* scandium arsenate (I4<sub>1</sub>/a), antisite As on the O sublattice (AsO): ML-HSE06 hybrid DFT (remark: further charges may be stable) (0/-) charge transition level above the VBM 3.70 eV
* Ru3W on amorphous SiO2: ML-r2SCAN meta-GGA (remark: a learned potential made the glass) ideal work of separation with unrelaxed surfaces 1.01 J m⁻²
* Co3V(PO4)4 (Pm), at 300 K: ML-r2SCAN+U lattice contribution to thermal conductivity in the isotopically pure limit 6.5 W/m-K
* GeMnSn (P4/nmm): ML-r2SCAN meta-GGA estimated bandgap energy 0.00 eV
* ordered PbSe<sub>0.875</sub>S<sub>0.125</sub> (P-1), (-112) slab, from the bulk band edges: ML-HSE06 hybrid DFT VBM depth below vacuum 4.74 eV
* Sn<sub>6</sub>SbSe<sub>3</sub>S<sub>2</sub> (C2/m): ML-r2SCAN+rVV10 estimated bandgap energy 0.00 eV
* Rb2NpPuTe4 (P2/m), (001) surface: ML-r2SCAN+rVV10 VBM depth below vacuum 1.90 eV
* tetragonal Al2TeSe2 (I4_1md, #109), Pr-for-Al substitution: ML-r2SCAN+rVV10 with HSE06 band edges (remark: further charges may be stable; 4f levels left out) (+/0) charge transition level above the VBM 0.35 eV
* Ca<sub>2</sub>Y<sub>2</sub>Se<sub>5</sub> (P-3m1), temp. 300 K: ML-r2SCAN+rVV10 lattice contribution to thermal conductivity in the isotopically pure limit 5.6 W/m-K
* Ca<sub>4</sub>Zn<sub>6</sub>Ga<sub>5</sub>Sb<sub>5</sub>O<sub>30</sub> (P2/m), (111) slab: ML-r2SCAN meta-GGA VBM depth below vacuum 6.18 eV
* BaBe<sub>3</sub>SiO<sub>6</sub> (P-1): ML-r2SCAN0 ε<sub>s</sub> 8.4
* ordered Mg<sub>0.75</sub>Zn<sub>0.25</sub>O (C2/m), (10-1) slab, from the bulk band edges: ML-HSE06 hybrid DFT VBM depth below vacuum 5.89 eV
* Ca4Ge2O7F2 (P21/c), La on Ca's site: ML-r2SCAN with HSE06 band edges (remark: further charges may be stable) (+/0) charge transition level above the VBM 5.06 eV
* PdHfF<sub>8</sub> (C2/c): ML-r2SCAN and r2SCAN+rVV10 ε<sub>s</sub> 6.8
* ReB<sub>2</sub>(10−10) with a Cr(110) overlayer: ML-r2SCAN+rVV10 (remark: this method failed a lab check) work of separation W<sub>sep</sub> 5.07 J m⁻²
* SrPdPt<sub>2</sub>O<sub>6</sub> (Cmmm), (021) slab, from the bulk band edges: ML-HSE06 hybrid DFT VBM depth below vacuum 5.63 eV